Compound; Theory; Remark; Work of separation W_sep without relaxation [J/m^2]
crystalline NbTiP₂ deposited on a-ZrO₂, with 7 O/nm² at the interface; ML-r2SCAN; a learned potential made the glass; 3.40